cadmium vanadium oxide (Cd₂V₂O₇) (C2/c, monoclinic), Fe on the vanadium site / an ML model of the study of a defect (r2SCAN, against HSE06's band edges) (remark: further charges may be stable) / defect's formation energy in mid-gap, under the growth that favours it 1.99 eV
SrGeSi₃O₉ (P-6c2, hexagonal), Ge-on-Si antisite defect, in the growth that favours it most / ML-r2SCAN with HSE06 band edges (remark: further charges may be stable) / formation energy with Fermi level in mid gap 0.44 eV
lithium scandium plutonium selenide (Li₄Sc₃PuSe₈) (R-3m, rhombohedral), Sc-on-Li antisite defect, in the growth that favours it most / ML-r2SCAN with HSE06 band edges (remark: further charges may be stable) / formation energy with Fermi level in mid gap -0.47 eV
mercury beryllium telluride (Hg₂BeTe₃) (Cmc2₁, orthorhombic), Cu on the Be site, in the growth that favours it most / ML-r2SCAN+rVV10 with HSE06 band edges (remark: further charges may be stable) / formation energy with Fermi level in mid gap 0.02 eV